{"compound": "Li3FePd2O6", "space_group": "P-1", "method": "ML-r2SCAN+U", "hole mass [m_e]": 5}
{"compound": "BaCo4RuO7", "space_group": "Cc", "system": "neutral V_Co center, Co-rich limit", "method": "ML-r2SCAN+U", "formation energy [eV]": 1.6}
{"compound": "ThGeC2", "space_group": "Pna21", "system": "C_i center", "method": "ML-DFT-HSE06", "remark": "further charges may be stable", "transition level above valence band (+1/0) [eV]": 0.7}
{"compound": "Ta-B-Zr-Co metallic glass (23 at.% B, 17 at.% Zr and 15 at.% Co, balance Ta)", "method": "ML-DFT-r2SCAN", "remark": "a learned potential made the glass; the modulus is about 15% above a fully relaxed glass's", "Young's modulus [GPa]": 160}
{"compound": "amorphous tantalum boron oxide (B/(Ta+B) = 0.39)", "method": "ML-r2SCAN+rVV10", "remark": "a learned potential made the glass", "Young's modulus [GPa]": 74}
{"compound": "HfSe2(0001)/MgO2H2(0001) heterointerface", "method": "ML-r2SCAN+rVV10 with HSE06 band edges", "valence offset (film less substrate) [eV]": 0.1}
{"compound": "K2Rb4Se2SO12", "space_group": "P-1", "method": "ML-DFT-r2SCAN", "remark": "without LO-TO splitting", "highest zone-center phonon frequency [cm⁻¹]": 1018}
{"compound": "CeTiO4", "space_group": "P-3c1", "method": "ML-r2SCANh", "static dielectric constant": 53}